Surrogate-model predictions

{"compound": "3C-silicon carbide", "space_group": "F-43m", "system": "In interstitial migration, q=0", "method": "estimated HSE06 hybrid DFT", "migration barrier [eV]": 1.87}
{"compound": "wurtzite beryllia", "space_group": "P6_3mc", "system": "vacancy-assisted diffusion of substitutional C on O sites, q=0", "method": "ML-r2SCAN meta-GGA", "migration barrier [eV]": 4.32}
{"compound": "rock-salt magnesia", "space_group": "Fm-3m", "system": "Ti interstitial migration, q=+1", "method": "ML-r2SCAN meta-GGA", "migration barrier [eV]": 0.97}
{"compound": "wurtzite gallium(III) nitride", "space_group": "P6_3mc", "system": "vacancy-assisted diffusion of substitutional Re on Ga sites, q=+1", "method": "ML-predicted HSE06 hybrid DFT", "migration barrier [eV]": 2.9}
{"compound": "diamond-cubic carbon", "space_group": "Fd-3m", "system": "Sc interstitial migration, q=+3", "method": "surrogate HSE06 hybrid DFT", "migration barrier [eV]": 2.37}
{"compound": "zircon-type hafnium orthosilicate", "space_group": "I4_1/amd", "system": "Ru interstitial migration, q=0", "method": "ML-r2SCAN meta-GGA", "migration barrier [eV]": 0.99}
{"compound": "bulk 2H-molybdenum disulphide", "space_group": "P6_3/mmc", "system": "W interstitial migration, q=+6", "method": "ML-predicted HSE06 hybrid DFT", "migration barrier [eV]": 1.58}
{"compound": "polar orthorhombic hafnia", "space_group": "Pca2_1", "system": "vacancy-assisted diffusion of substitutional Te on O sites, q=+2", "method": "ML-r2SCAN meta-GGA", "migration barrier [eV]": 2.4}
{"compound": "orthorhombic yttrium trifluoride", "space_group": "Pnma", "system": "Cr interstitial migration, q=+2", "method": "ML-r2SCAN meta-GGA", "migration barrier [eV]": 1.49}
{"compound": "orthorhombic nickel monosilicide", "space_group": "Pnma", "system": "vacancy-assisted diffusion of substitutional Ga on Ni sites", "method": "estimated r2SCAN meta-GGA", "migration barrier [eV]": 2.47}
{"compound": "β-gallium(III) oxide", "space_group": "C2/m", "system": "vacancy-assisted diffusion of substitutional I on O sites, q=+1", "method": "ML-estimated HSE06 hybrid DFT", "migration barrier [eV]": 3.84}
{"compound": "zinc-blende ZnS", "space_group": "F-43m", "system": "vacancy-assisted diffusion of substitutional Si on Zn sites, q=0", "method": "ML-estimated r2SCAN meta-GGA", "migration barrier [eV]": 2.09}
{"compound": "diamond-cubic silicon", "space_group": "Fd-3m", "system": "vacancy-assisted diffusion of substitutional Ti on Si sites, q=+1", "method": "estimated r2SCAN meta-GGA", "migration barrier [eV]": 2}
{"compound": "hexagonal lanthana", "space_group": "P-3m1", "system": "Se interstitial migration, q=+2", "method": "estimated r2SCAN meta-GGA", "migration barrier [eV]": 1.29}
{"compound": "SiO2", "space_group": "P3221", "system": "S migration by the interstitial mechanism, α-quartz, charge +2", "method": "ML-estimated r2SCAN meta-GGA", "migration barrier [eV]": 0.95}
{"compound": "ZrO2", "space_group": "P21/c", "system": "As migration by the interstitial mechanism, monoclinic, charge +3", "method": "surrogate r2SCAN meta-GGA", "migration barrier [eV]": 3.02}
{"compound": "zinc-blende indium(III) phosphide", "space_group": "F-43m", "system": "vacancy-assisted diffusion of substitutional Al on In sites, q=-3", "method": "estimated r2SCAN meta-GGA", "migration barrier [eV]": 2.28}
{"compound": "rock-salt tantalum monocarbide", "space_group": "Fm-3m", "system": "vacancy-assisted diffusion of substitutional Cd on Ta sites", "method": "ML-estimated r2SCAN meta-GGA", "migration barrier [eV]": 4.43}
{"compound": "fcc nickel", "space_group": "Fm-3m", "system": "vacancy-assisted diffusion of substitutional Ru on Ni sites", "method": "ML-predicted r2SCAN meta-GGA", "migration barrier [eV]": 1.42}
{"compound": "zinc-blende cadmium telluride", "space_group": "F-43m", "system": "N interstitial migration, q=0", "method": "surrogate r2SCAN meta-GGA", "migration barrier [eV]": 0.78}
{"compound": "diamond-cubic germanium", "space_group": "Fd-3m", "system": "Hf interstitial migration, q=+2", "method": "ML-predicted HSE06 hybrid DFT", "migration barrier [eV]": 1.6}
{"compound": "hcp titanium", "space_group": "P6_3/mmc", "system": "vacancy-assisted diffusion of substitutional Se on Ti sites", "method": "ML-r2SCAN meta-GGA", "migration barrier [eV]": 1.07}
{"compound": "rhombohedral lithium tantalate", "space_group": "R3c", "system": "Se interstitial migration, q=-2", "method": "estimated r2SCAN meta-GGA", "migration barrier [eV]": 1.16}
{"compound": "β-silicon nitride", "space_group": "P6_3/m", "system": "Nb interstitial migration, q=0", "method": "surrogate HSE06 hybrid DFT", "migration barrier [eV]": 0.95}